Surrogate-model predictions

We ran estimated HSE06 on a Ga atom occupying an O site beside Ca on the Al site in alpha-Al2O3 [R-3c] (remark: shallow levels aren't counted) and found that its depth of the 0/-1 level below the CBM is 3.82 eV.
We ran ML-HSE06 on a nearest-neighbor pair of strontium in place of one silicon atom and hafnium at a silicon site in α-quartz SiO2 [P3221] (remark: shallow levels aren't counted) and found that its distance of the +1/0 level below the conduction band is 6.81 eV.
We ran ML-HSE06 on the Sb_In-V_In pair in bixbyite In2O3 (remark: shallow levels aren't counted) and found that its E_C − ε(+2/-1) is 1.09 eV.
We ran surrogate HSE06 on the Ga-on-N substitution next to O occupying one N site in wurtzite AlN (remark: shallow levels aren't counted) and found that its CBM-referenced depth of ε(+1/0) is 2.52 eV.
We ran ML-predicted HSE06 on a complex of Ni in place of one Ti atom and P at a Ti site in anatase TiO2 [I41/amd] (remark: shallow levels aren't counted) and found that its transition level below conduction band (+1/-1) is 2.12 eV.
When Mn replacing a Si atom next to Sc replacing a Si atom in Si2N2O [Cmc21] is calculated with estimated HSE06 (remark: shallow levels aren't counted), the transition level below conduction band (0/-1) is 4.64 eV.
We ran ML-predicted HSE06 on a nearest-neighbor pair of interstitial fluorine and zirconium at a silicon site in HfSiO4 [I41/amd] (remark: shallow levels aren't counted) and found that its energy of the 0/-1 transition below the conduction band bottom is 5.71 eV.
We ran ML-predicted HSE06 on In on Si's site next to La on Ge's site in SiGe, ordered as zinc blende (the real alloy is random) (remark: shallow levels aren't counted) and found that its CBM-referenced depth of ε(0/-1) is 0.29 eV.
When the C_O-Fe_i pair in β-Ga2O3 [C2/m] is calculated with surrogate HSE06 (remark: shallow levels aren't counted), the +1/0 level below the conduction band minimum is 1.27 eV.
When an extra Na atom between lattice sites and a single Cl atom replacing C side by side in 3C-SiC is calculated with ML-predicted HSE06 (remark: shallow levels aren't counted), the transition level below conduction band (+3/+2) is 1.19 eV.
We ran ML-predicted HSE06 on substitutional C on the B site immediately neighbouring a single K atom replacing B in zinc-blende BN (remark: shallow levels aren't counted) and found that its 0/-1 level below the conduction band minimum is 3.78 eV.